These calculated values have been blurred a little, so none is exact

{"compound": "bulk hexagonal BN", "system": "complex of Al occupying one B site and one Si atom in place of a host B atom at nearest-neighbour separation", "method": "approximate HSE06", "thermodynamic charge transition level (0/-1) from the valence band [eV]": 3.28}
{"compound": "bixbyite In2O3", "space_group": "Ia-3", "system": "N_O substitution paired with interstitial F", "method": "approximate HSE06", "remark": "N_O–F_i can rearrange into a lower defect", "transition level above valence band (-1/-2) [eV]": 1.84}
{"compound": "wurtzite GaN", "system": "F on N's site next to Zn on Ga's site", "method": "approximate HSE06", "E(+1/-1) − E_VBM [eV]": 2.81}
{"compound": "HfZrO4", "space_group": "Pc", "system": "nearest-neighbor pair of a Sr_Hf substitution and C substituting for O, an ordered alloy", "method": "approximate HSE06", "transition level above valence band (-3/-4) [eV]": 3.59}
{"compound": "theta-Al2O3", "space_group": "C2/m", "system": "oxygen vacancy paired with interstitial hydrogen", "method": "approximate HSE06", "remark": "the atom fills the vacancy", "ε(+1/-1) referenced to the valence band edge [eV]": 5.67}
{"compound": "wurtzite AlN", "system": "Li substituting for Al beside a Be atom occupying an Al site", "method": "approximate HSE06", "0/-1 thermodynamic level (from VBM) [eV]": 1.11}
{"compound": "monoclinic HfO2", "system": "Ca on Hf's site next to Mg on Hf's site", "method": "approximate HSE06", "remark": "the host may rearrange around Ca_Hf–Mg_Hf(-2); Ca_Hf–Mg_Hf(-4) may not be converged", "-2/-4 level, VBM-referenced [eV]": 1.98}
{"compound": "4H-SiC", "system": "carbon on the silicon site next to a carbon interstitial", "method": "approximate HSE06", "transition level above valence band (+2/+1) [eV]": 1.27}
{"compound": "rutile GeO2", "system": "arsenic substituting for germanium", "method": "approximate HSE06", "(+1/-1) level measured from the valence band maximum [eV]": 3.3}
{"compound": "bixbyite Y2O3", "system": "zirconium at an yttrium site next to substitutional zirconium on the yttrium sublattice", "method": "approximate HSE06", "-1/-2 level, VBM-referenced [eV]": 4.96}
{"compound": "zinc-blende GaAs", "space_group": "F-43m", "system": "substitutional As on the Ga sublattice beside substitutional As on the Ga sublattice", "method": "approximate HSE06", "transition level above valence band (+3/+2) [eV]": -0.64}
{"compound": "wurtzite ZnO", "system": "Sn on Zn's site next to interstitial H", "method": "approximate HSE06", "remark": "Sn_Zn–H_i(+3) is lower with its parts further apart", "E(+3/+1) − E_VBM [eV]": 1.5}
{"compound": "α-quartz SiO2", "system": "C_O-K_i pair", "method": "approximate HSE06", "remark": "C_O–K_i(+3) may not be converged; C_O–K_i(+2) may not be converged; the host may rearrange around C_O–K_i(+3)", "ε(+3/+2) − E_V [eV]": 0.93}
{"compound": "HfSiO4", "space_group": "I41/amd", "system": "interstitial H atom paired with an extra H atom between lattice sites at nearest-neighbour distance", "method": "approximate HSE06", "position of the 0/-2 level above the VBM [eV]": 5.63}
{"compound": "m-ZrO2", "system": "first-neighbour pair formed by Cl substituting for O and the Si-on-Zr substitution", "method": "approximate HSE06", "remark": "the host may rearrange around Cl_O–Si_Zr(+3)", "+3/+1 level relative to the VBM [eV]": 0.98}
{"compound": "β-Ga2O3", "system": "N occupying one O site adjacent to N occupying one O site", "method": "approximate HSE06", "position of the +3/+2 level above the VBM [eV]": 1.52}